Machine-learning estimates for real and hypothetical materials:

We ran ML-PBE0 on Lu2Pb2TaNbO12 (space group P2) and found that its static ε_r is 24.6.

When KZrPS5 (space group C2/m) is calculated with ML-r2SCAN+rVV10 and HSE06, the static ε_r is 9.2.

When Ag2GeS3 (space group Cmc2_1) is calculated with ML-r2SCAN and r2SCAN+rVV10, the static ε_r is 10.0.

We ran ML-r2SCAN meta-GGA on La2WO6 (space group Ccce) and found that its static ε_r is 24.9.